{"compound": "monoclinic B2 Ho2 Na2 O10 Te1", "space_group": "P21/c", "system": "Na_i migration, ion charge: 1, path: the easiest", "method": "ML-HSE06 on a learned potential's paths", "activation energy for migration [eV]": 0.2}
{"compound": "tetragonal Be1 O4 Zn3", "space_group": "I-42m", "system": "V_O migration, ion charge: -2, path: the easiest", "method": "ML-r²SCAN on a learned potential's paths", "activation energy for migration [eV]": 1.6}
{"compound": "orthorhombic Ni1 O4 Se2", "space_group": "Cmcm", "system": "V_Ni migration, ion charge: 2, path: the easiest", "method": "ML-HSE06 on a learned potential's paths", "activation energy for migration [eV]": 1.3}
{"compound": "cubic Cu3 O1 Sn1", "space_group": "Pm-3m", "system": "V_O migration, ion charge: -2, path: the easiest", "method": "ML-r²SCAN on a learned potential's paths", "activation energy for migration [eV]": 1.3}
{"compound": "tetragonal Bi2 S3", "space_group": "P-421c", "system": "V_S migration, ion charge: -2, path: the easiest", "method": "ML-HSE06 on a learned potential's paths", "activation energy for migration [eV]": 0.7}
{"compound": "tetragonal Ge1 P2 Zn1", "space_group": "I-42d", "system": "Zn_i migration, ion charge: 2, path: the easiest", "method": "ML-r²SCAN on a learned potential's paths", "activation energy for migration [eV]": 0.4}
{"compound": "tetragonal Fe9 Ge1", "space_group": "P4/n", "system": "V_Fe migration, path: the easiest", "method": "ML-r²SCAN on a learned potential's paths", "activation energy for migration [eV]": 0.5}
{"compound": "Rh(SO4)F", "space_group": "P-1", "system": "S migration by the interstitial mechanism, charge: 2, path: the easiest", "method": "ML-r²SCAN on a learned potential's paths", "activation energy for migration [eV]": 1.1}
{"compound": "monoclinic Ge1 S4 Tl2", "space_group": "P21/c", "system": "Ge_i migration, ion charge: 2, path: the easiest", "method": "ML-r²SCAN+rVV10 on a learned potential's paths", "activation energy for migration [eV]": 0.6}
{"compound": "monoclinic Ca3 O5 Zn2", "space_group": "P21/m", "system": "V_O migration, ion charge: -2, path: the easiest", "method": "ML-HSE06 on a learned potential's paths", "activation energy for migration [eV]": 0.9}
{"compound": "rhombohedral Cu3 S3 Ta1 Te1", "space_group": "R3m", "system": "Cu_i migration, ion charge: 1, path: the easiest", "method": "ML-r²SCAN on a learned potential's paths", "activation energy for migration [eV]": 0.2}
{"compound": "tetragonal O4 Sr1 Te1", "space_group": "I41/a", "system": "V_Sr migration, ion charge: 2, path: the easiest", "method": "ML-HSE06 on a learned potential's paths", "activation energy for migration [eV]": 1.9}
{"compound": "orthorhombic Be1 Si1 Zr1", "space_group": "Pnma", "system": "V_Si migration, path: the easiest", "method": "ML-r²SCAN on a learned potential's paths", "activation energy for migration [eV]": 1.9}
{"compound": "Ba5SrMg2Si4O16", "space_group": "P2", "system": "Ba migration by the vacancy mechanism, charge: 3, path: the easiest", "method": "ML-HSE06 on a learned potential's paths", "activation energy for migration [eV]": 1.8}
{"compound": "rhombohedral Ba2 O16 Ti7", "space_group": "R-3", "system": "V_Ba migration, ion charge: 2, path: the easiest", "method": "ML-r²SCAN on a learned potential's paths", "activation energy for migration [eV]": 1.5}
{"compound": "cubic Co2 Ga1 Se4", "space_group": "Fd-3m", "system": "V_Se migration, path: the easiest", "method": "ML-r²SCAN on a learned potential's paths", "activation energy for migration [eV]": 1.4}